Crystal  Space group  System  Theory  Remark  Result
NiCo3Ge6Te6  R-3  (02-21)-oriented surface  ML-r²SCAN  -  E_ads of CO (r2SCAN) -1.61 eV
Y2Ta2C  P-3m1  -  ML-r²SCAN  -  modulus of rigidity (G) 44.2 GPa
K2HgSnS4  C2/c  -  ML-HSE06  -  estimated band gap Eg 2.53 eV
glassy Ti14.8Sn7.8Zn7.4In7O63  -  -  ML-r2SCAN with HSE06's shift  a learned potential made the glass; this method failed a lab check  estimated Tauc bandgap Eg 3.73 eV
AuGa/6H-SiC(000-1)  -  -  ML-r²SCAN  -  interfacial energy γ 1.56 J/m²
InAs1−xPx (x = 0.625)–In0.625Al0.25Ga0.125P heterointerface (substrate: GaAs(001))  -  -  ML-HSE06 with spin–orbit coupling  this method failed a lab check  conduction band offset (In0.625Al0.25Ga0.125P relative to InAs0.375P0.625) 0.58 eV
SnGe2O5  P21/c  -  ML-r2SCAN+rVV10  -  B0 43.9 GPa
glassy SiSbSe (atomic ratio Si:Sb:Se = 12:14:74)  -  -  an ML model of a learned potential  -  density (d) 4.19 g/cm³
glassy Bi27La7.4Si4.7O60.9  -  -  ML-r2SCAN with HSE06's shift  a learned potential made the glass; this method failed a lab check  estimated Tauc bandgap Eg 3.27 eV
amorphous C48B41Co11 at 2.527 g/cm³  -  -  ML-r2SCAN+rVV10  a learned potential made the glass  formation energy per atom 0.35 eV per atom
Zr8GeSi7  C2  -  ML-r²SCAN  -  modulus of rigidity (G) 97 GPa
CdZnSi2P4  I-4  point defect Mg_i  an ML model of the study of a defect (r2SCAN, against HSE06's band edges)  further charges may be stable  E_f(defect) at EF = (EV + EC)/2 for the most favorable chemical potentials 2.31 eV
PbY2S4  Cmmm  (021)-oriented surface  ML-r2SCAN+rVV10  -  γ_surf 0.58 J/m²
glassy Ti20.3Ta9.2Zr2.2O68.2  -  -  ML-r²SCAN  a learned potential made the glass  static dielectric constant 26.2
WIr/Si(111), with segregated Ir  -  -  ML-r²SCAN  -  interfacial energy γ -0.18 J/m²
AuAl2 on 6H-SiC(0001)  -  -  ML-r2SCAN with HSE06 band edges  this method failed a lab check  electron Schottky barrier 1.31 eV